In place of calculations or measurements, all entries below give a machine-learned model's estimate of what the named method would yield. Some random noise has been added.

Surrogate r²SCAN predicts the interfacial work of separation (both surfaces relaxed, impurity retained by the one that binds it more strongly) for nickel(111) on yttrium oxide (110) with 5.1 atoms of Cl per square nanometre trapped beneath the film (remark: not checked against measurements) to be 0.14 J/m².
The entry for Hf on Al's site next to La on Al's site in zinc-blende AlAs (F-43m) records the surrogate HSE06 binding energy (positive if bound) for neutral defects as 0.62 eV.
The binding energy of the complex (isolated defects minus complex) for neutral defects for a complex of palladium replacing silicon and rhenium replacing germanium (PdSi–ReGe) in zinc blende SiGe (F-43m, #216, ordered alloy structure), according to surrogate HSE06, is 0.7 eV.
We consider interstitial Ru at the tantalum (bcc)/germanium(111) interface (remark: an idealized interface), for which the surrogate r²SCAN interface segregation energy is -2.18 eV.
Using surrogate HSE06, we find that the pair binding energy (neutral pair from neutral constituents, isolated defects minus complex) for the Si–P complex (Si_N–P_N) in h-BN (P63/mmc) is 0.6 eV.
Our surrogate HSE06 estimate of the association energy for neutral pair from neutral constituents (positive means attraction) for Ag_i-As_Si in zinc-blende Si0.5Ge0.5 (ordered alloy) is 0.2 eV.
Turning to Sc_i–Hf_Cd in cubic CdTe, the surrogate HSE06 binding energy of the complex for neutral pair from neutral constituents (isolated defects minus complex) amounts to 0.29 eV.
Within the surrogate r²SCAN approximation, the relaxed work of separation for a film of chromium(110) on Zr-terminated zirconium tin carbide (0001) with 9.2e14 S atoms per square centimetre at the interface (remark: not checked against measurements) takes the value about 2.7 J/m².
Surrogate r²SCAN predicts the segregation energy (minimum dopant energy over interface sites minus its energy within the semiconductor) for the Ni interstitial at the plane of contact between amorphous Ta<sub>0.9</sub>Nb<sub>0.1</sub>O<sub>2.5</sub> and silicon(001) (remark: an idealized interface; a learned potential made the glass) to be 0.0 eV.
What does surrogate r²SCAN give for the relaxed separation energy per unit area of zirconium(0001) bonded to scandium oxide (110) with 5.1e14 Cl atoms per square centimetre in between (remark: not checked against measurements)? about 0.6 J/m².
The surrogate r²SCAN+rVV10 work of separation (relaxed, with the impurity staying on whichever surface gives the lower energy) for palladium(111) deposited over 0.40 ML of B on osmium dioxide (110) (remark: this method has passed no lab check, and failed one on pairs that react) is 2.2 J/m².
